Compound & Symmetry & Theory & Remark & Result \\
\hline
crystalline Ti3AlN4 on amorphous ZrO2 & - & ML-r²SCAN & a learned potential made the glass & unrelaxed work of separation 2.2 J/m² \\
Be5 N4 Zn1 & R3m, no. 160 & ML-r2SCAN, quasi-harmonic to first order & - & mean linear thermal expansion at 300 K by r2SCAN 8 10⁻⁶/K \\
Zr3Au in contact with silicon(100), with segregated Ge & - & ML-r2SCAN with HSE06 band edges & this method failed a lab check & electron barrier 0.3 eV \\
cubic boron arsenide (110)/pyrochlore lutetium stannate (110) stack & - & ML-r2SCAN+rVV10 & this method failed a lab check & work of separation 1.2 J/m² \\